Machine-learning estimates, not calculations

surrogate HSE06 gives the 1NN complex of the Li interstitial with W at a site normally held by La in hexagonal La2O3 (remark: shallow levels aren't counted) a -2/-3 level below the conduction band minimum of 0.37 eV.
estimated HSE06 gives the Pt_C-S_C pair in 3C-SiC (F-43m) an equilibrium binding energy at mid-gap of -0.04 eV.
ML-HSE06 gives a complex of Ag occupying one Ga site and an extra F atom between lattice sites at nearest-neighbour separation in wurtzite GaN (P63mc) (remark: shallow levels aren't counted) a -2/-3 ionization level above the VBM of 2.34 eV.
surrogate HSE06 predicts that Cu on the La sublattice next to one Li atom in place of a host La atom in rhombohedral LaAlO3 (remark: shallow levels aren't counted) has a transition level above valence band (+1/0) of 0.2 eV.
ML-HSE06 gives Re on the Ga sublattice as a nearest neighbour of Be at a site normally held by Ga in β-Ga2O3 (C2/m) (remark: shallow levels aren't counted) a (+1/0) level measured from the valence band maximum of 2.94 eV.
estimated HSE06 predicts that the 1NN complex of the P-on-Si substitution with a single Sn atom replacing Si in β-Si3N4 has an association energy for P_Si(-1) + Sn_Si(-2) → P_Si–Sn_Si(-3) of -0.05 eV.
ML-estimated r2SCAN predicts that Pd(i)(+2) in zinc-blende AlAs has a migration barrier of 0.71 eV.
ML-predicted HSE06 gives the Ti-on-Be substitution paired with the Cu interstitial at nearest-neighbour distance in wurtzite BeO a binding energy (positive if they attract) (Ti_Be(+2) + Cu_i(+1) → Ti_Be–Cu_i(+3)) of -1.18 eV.
surrogate HSE06 gives Fe on Zn's site next to Ta on Zn's site in crystalline InGaZnO4, with Ga and Zn ordered in rows an equilibrium binding energy at the valence band's top of -0.82 eV.
estimated r2SCAN predicts that Br atom at an interstitial site with charge -1 in rutile GeO2 has an energy barrier for diffusion (excluding formation) of 0.55 eV.
ML-HSE06 predicts that a complex of an interstitial H atom and Cu at a site normally held by Y at nearest-neighbour separation in bixbyite Y2O3 (remark: shallow levels aren't counted) has a 0/-1 level relative to the VBM of 2.19 eV.
surrogate HSE06 gives an extra K atom between lattice sites next to the Ag-on-Si substitution in α-quartz SiO2 (remark: shallow levels aren't counted) a transition level for -1/-2 relative to the VBM of 4.02 eV.
estimated HSE06 gives substitutional W on the Si site and the Nb-on-Hf substitution side by side in HfSiO4 (I41/amd) a binding energy of the neutral pair of 0.62 eV.
estimated HSE06 gives O substituting for N paired with a Se_N substitution in 2H-AlN (remark: shallow levels aren't counted) a ε(+2/0) referenced to the valence band edge of 4.29 eV.
ML-HSE06 gives a single Cu interstitial directly beside a single H interstitial in alpha-Al2O3 (remark: shallow levels aren't counted) a transition level above valence band (+2/0) of 4.87 eV.
surrogate HSE06 predicts that a Mn atom at an interstitial site beside an Y atom occupying a Ca site in fluorite CaF2 (remark: shallow levels aren't counted) has a charge transition level (+3/+2) below the conduction band minimum of 5.61 eV.
ML-HSE06 gives interstitial Fe next to the Lu_Si substitutional defect in orthorhombic Si2N2O (remark: shallow levels aren't counted) a 0/-1 level below the conduction band minimum of 2.38 eV.
estimated HSE06 predicts that P on O's site next to interstitial vanadium (V, which isn't a vacancy) in ceria (CeO2) (Fm-3m) (remark: shallow levels aren't counted) has a transition level below conduction band (+8/+6) of 2.26 eV.
ML-predicted HSE06 gives the Y-on-Hf substitution directly beside substitutional Mn on the Hf site in monoclinic HfO2 a binding energy (positive if they attract) (Mn_Hf(0) + Y_Hf(-1) → Mn_Hf–Y_Hf(-1)) of 0.16 eV.
surrogate HSE06 predicts that a complex of a boron atom occupying a germanium site and an antimony atom occupying a germanium site in diamond-cubic Ge (Fd-3m) has a binding energy of the pair in charge state 0 of 0.34 eV.
estimated HSE06 gives a complex of a single As vacancy and a single Se atom replacing As at nearest-neighbour separation in zinc-blende GaAs (F-43m) (remark: shallow levels aren't counted) a ε(+2/0) referenced to the valence band edge of 0.48 eV.
ML-predicted HSE06 predicts that the O_Ge substitutional defect and Pd on the Ge sublattice side by side in zinc-blende SiGe (F-43m) (an ordered alloy) (remark: shallow levels aren't counted) has a ε(0/-1) above the valence band maximum of 0.75 eV.
ML-r2SCAN predicts that Cr migration by the interstitial mechanism in BN (F-43m) (zinc-blende, charge +2) has an energy barrier for diffusion (excluding formation) of 2.4 eV.
estimated r2SCAN gives interstitial Mo with charge +2 in zinc-blende ZnS a long-range migration barrier of 1.03 eV.
ML-HSE06 gives a complex of a Ga_O substitution and a C_i interstitial in monoclinic ZrO2 a binding energy (positive if they attract) (Fermi level at the host's own trapped hole's level) of -4.44 eV.
surrogate DFT-HSE06 gives a pair made of the carbon self-interstitial and interstitial vanadium in C (carbon) (Fd-3m, cubic) an E_bind (isolated defects minus complex) for EF = Ev + Eg/2 of 4.74 eV.
estimated HSE06 gives a complex of fluorine in place of one oxygen atom and scandium at a zirconium site in zircon, ZrSiO4 a stabilization energy of the pair in F_O(+1) + Sc_Zr(-1) → F_O–Sc_Zr(0) of 0.63 eV.
ML-HSE06 gives a C atom occupying an As site next to a N atom at an interstitial site in CuAu-I ordered InGaAs2 (P-4m2) (an ordered alloy) a binding energy (positive if they attract) (between neutral defects) of 1.54 eV.
estimated HSE06 predicts that the V_Si defect in the first coordination shell of an interstitial C atom in diamond cubic Si (Fd-3m) has a neutral binding energy of 3.23 eV.
surrogate r2SCAN gives interstitial fluorine diffusion in CdTe (F-43m) (zinc-blende, charge -1) an energy barrier for diffusion (excluding formation) of 0.92 eV.
ML-HSE06 gives an interstitial Mn atom adjacent to the Re-on-Mg substitution in rock-salt MgO a stabilization energy of the pair in Re_Mg(+2) + Mn_i(+2) → Re_Mg–Mn_i(+4) of -1.23 eV.
estimated HSE06 predicts that a nearest-neighbor pair of a P_O substitution and substitutional Mg on the Cu sublattice in Cu2O (Pn-3m) has a binding energy at E_F = mid-gap of 0.93 eV.